Surrogate-model predictions

compound & functional & remark & interface separation energy [J/m^2] \\
\hline
tetragonal FePt(101)/zircon-type TbAsO4(100) & ML-predicted r2SCAN+rVV10 & this method failed a lab check: work of separation & 1.02 \\
layered perovskite Ca3Ti2O7(100)/tetragonal BaWO4(112) & ML-predicted r2SCAN+rVV10 & - & 0.95 \\